Estimates for ideal, clean interfaces

Calculations on PtTe2(0001) (P-3m1) on top of HoHg(111) (Pm-3m) with surrogate r²SCAN+rVV10 yield an interface separation energy of 1.95 J/m2.